Surrogate-model predictions

polar orthorhombic hafnium(IV) oxide in Pca2_1, #29, defect pair of calcium replacing hafnium and carbon replacing oxygen (CaHf–CO)
functional: surrogate HSE06
remark: shallow levels aren't counted
transition level ε(3−/2−) measured from the VBM: 3.75 eV

h-boron nitride in P6_3/mmc, #194, defect pair of an interstitial potassium atom and arsenic replacing boron (K_i–As_B)
functional: estimated HSE06
association energy for As_B⁰ + K_i⁺ -> (As_B-K_i)⁺ (positive means attraction): 0.68 eV

HfZrO4 in Pc, La on Hf's site next to a vacancy of Zr, an ordered alloy
functional: estimated HSE06
association energy for La_Hf⁰ + V_Zr⁰ -> (La_Hf-V_Zr)⁰ (positive means attraction): 1.34 eV

4H-carborundum, defect pair of an interstitial oxygen atom and tellurium replacing silicon (O_i–Te_Si)
functional: estimated HSE06
remark: shallow levels aren't counted
transition level ε(2−/0) measured down from the CBM: 0.11 eV

monoclinic ZrO2 in P21/c, interstitial Ni next to interstitial O
functional: ML-estimated HSE06
association energy for Ni_i⁰ + O_i²⁻ -> (Ni_i-O_i)²⁻ (positive means attraction): 0.47 eV

wurtzite aluminium nitride in P6_3mc, #186, defect pair of a nitrogen self-interstitial and iron replacing aluminum (N_i–Fe_Al)
functional: ML-HSE06
association energy for Fe_Al⁰ + N_i⁰ -> (Fe_Al-N_i)⁰ (positive means attraction): 1.14 eV

HfSiO4 in I41/amd, Mg on Si's site next to interstitial Hf
functional: surrogate HSE06
association energy for Mg_Si²⁻ + Hf_i⁺ -> (Mg_Si-Hf_i)⁻ (positive means attraction): 1.62 eV

rutile TiO2 in P42/mnm, Sb on Ti's site next to interstitial Li
functional: ML-predicted HSE06
remark: shallow levels aren't counted
transition level ε(+/2+) measured from the VBM: 3.06 eV

disilicon dinitride oxide in Cmc2_1, #36, defect pair of an interstitial cobalt atom and indium replacing silicon (Co_i–In_Si)
functional: ML-predicted HSE06
association energy for EF = Ev + Eg/2 (positive means attraction): 1.13 eV

zinc-blende ZnS in F-43m, #216, defect pair of an interstitial vanadium atom and a sulfur monovacancy
functional: ML-predicted HSE06
association energy for EF = Ev + Eg/2 (positive means attraction): 1.16 eV

InGaZnO4 in P2/m, Nb on Ga's site next to P on Ga's site, an ordered alloy
functional: ML-HSE06
association energy for p-type limit, EF = Ev (positive means attraction): -0.87 eV

zinc-blende SiGe, defect pair of an interstitial manganese atom and arsenic replacing germanium (Mn_i–As_Ge), modeled as an ordered alloy
functional: surrogate HSE06
association energy for EF = Ev + Eg/2 (positive means attraction): -0.11 eV

hexagonal lanthanum sesquioxide, defect pair of an interstitial nickel atom and beryllium replacing lanthanum (Ni_i–Be_La)
functional: ML-HSE06
remark: shallow levels aren't counted
transition level ε(+/2+) measured from the VBM: 1.13 eV

ZnTe in F-43m, S migration by the interstitial mechanism, zinc-blende, charge +1
functional: ML-predicted HSE06
migration barrier: 0.62 eV

wurtzite BeO in P63mc, Li on Be's site next to Ni on Be's site
functional: estimated HSE06
remark: shallow levels aren't counted
transition level ε(0/+) measured from the VBM: 0.85 eV

rutile tin(IV) oxide in P4_2/mnm, #136, defect pair of copper replacing tin and calcium replacing tin (CuSn–CaSn)
functional: ML-predicted HSE06
remark: shallow levels aren't counted
transition level ε(−/0) measured from the VBM: 0.97 eV

wurtzite ZnO in P63mc, Cd on Zn's site next to Lu on Zn's site
functional: ML-estimated HSE06
association energy for p-type limit, EF = Ev (positive means attraction): -0.23 eV

WSe2 in P63/mmc, Sc migration by the interstitial mechanism, bulk 2H, charge +1
functional: ML-estimated HSE06
migration barrier: 1.44 eV

2H-MoS2 in P63/mmc, vacancy of S next to interstitial vanadium (V, which isn't a vacancy)
functional: estimated HSE06
remark: shallow levels aren't counted
transition level ε(−/0) measured from the VBM: 1.4 eV

quartz (silicon(IV) oxide) in P3_221, #154, defect pair of an interstitial copper atom and germanium replacing silicon (Cu_i–Ge_Si)
functional: estimated HSE06
association energy for neutral pair from neutral constituents (positive means attraction): 1.27 eV

tungstenite (tungsten(IV) sulfide) in P6_3/mmc, #194, defect pair of tantalum replacing tungsten and scandium replacing tungsten (TaW–ScW)
functional: surrogate HSE06
remark: shallow levels aren't counted
transition level ε(2−/−) measured from the VBM: 0.43 eV

rhombohedral lanthanum aluminium oxide, defect pair of iron replacing lanthanum and beryllium replacing aluminum (FeLa–BeAl)
functional: ML-predicted HSE06
association energy for Be_Al⁻ + Fe_La²⁻ -> (Be_Al-Fe_La)³⁻ (positive means attraction): -0.14 eV

zinc-blende indium monophosphide in F-43m, #216, defect pair of strontium replacing indium and silicon replacing indium (SrIn–SiIn)
functional: ML-HSE06
association energy for neutral pair from neutral constituents (positive means attraction): 1.86 eV

rock-salt magnesium monoxide, defect pair of an interstitial hydrogen atom and an interstitial carbon atom (H_i–C_i)
functional: ML-predicted HSE06
remark: shallow levels aren't counted
transition level ε(3+/5+) measured from the VBM: 1.03 eV